{"formula": "Ca3YFeCo3Si8", "sg": "Pbcm", "case": "(101) surface", "xc": "an ML model of the study of adsorption in HSE06 (starting from r2SCAN's structures)", "adsorption energy of O by HSE06 [eV]": -1.6}
{"formula": "Ni2AgZn9 intermetallic", "sg": "P4/mmm, no. 123", "case": "(001) surface plane", "xc": "an ML model of the study of adsorption in HSE06+D4 (starting from r2SCAN's structures)", "adsorption energy of O by HSE06+D4 [eV]": 0.4}
{"formula": "Sr2LaMg9 intermetallic", "sg": "R-3m, no. 166", "case": "(0001) surface plane", "xc": "ML-r2SCAN", "adsorption energy of H by r2SCAN [eV]": -0.6}
{"formula": "Ta5Mo11 intermetallic", "sg": "P4/mmm, no. 123", "case": "(210) surface plane", "xc": "an ML model of the study of adsorption in HSE06+D4 (starting from r2SCAN's structures)", "adsorption energy of OH by HSE06+D4 [eV]": -1.9}